All results below come from a machine-learned surrogate that estimates what the named method would give; none is a calculation or measurement. Some random noise has been added.

The ML-predicted r2SCAN value of the energy of segregation (dopant at the optimal interface site minus dopant in the semiconductor) for an extra Cu atom between lattice sites at the interface that Si(001) forms with HfN (rock salt) (remark: an idealized interface) is -1.13 eV.
For the Be_Ge substitutional defect next to substitutional N on the Si site in SiGe, we find the ML-predicted HSE06 binding energy (separated minus paired, all defects neutral) to be 1.61 eV.
Evaluating the neutral-pair binding energy (positive when the pair is more stable than its separate neutral parts) for one As atom in place of a host Al atom next to Zn substituting for La in LaAlO3 with ML-predicted HSE06 gives about 4.5 eV.
Estimated defect-pair binding energy for a pair of adjacent defects in SiGe comprising an interstitial F atom and Al substituting for Si (remark: all defects neutral) (ML-predicted HSE06): 0.96 eV.
ML-predicted r2SCAN predicts the relaxed separation work for V(110) deposited over 9.3e14 atoms/cm² of B on TeO2(101) (paratellurite structure) (remark: not checked against measurements) to be 2.7 J/m².
For the work of separation after relaxation of a layer of Rh(111) on a substrate of Sr-ended orthorhombic perovskite-type SrHfO3(101) with a sheet density of 3.0e14 Cr atoms per cm² sandwiched between them (remark: not checked against measurements), ML-predicted r2SCAN yields 1.8 J/m².
For the sequential binding energy (energy with which the preformed neutral cluster holds one further neutral interstitial) for the Mn interstitial added to a vacant site bordered by one B in substitutional positions in silicon, the ML-predicted HSE06 value is 4.3 eV.
ML-predicted r2SCAN puts the segregation energy (dopant energy at the best interface site minus that inside the semiconductor) for an interface between NbGe2 and Si(110) containing a single Al interstitial (remark: an idealized interface) at -2.27 eV.
For one B atom in an interstitial position next to one F atom in place of a host O atom in TiO2 (P42/mnm), the ML-predicted HSE06 pair binding energy (neutral charge states, negative if unbound) is 0.02 eV.
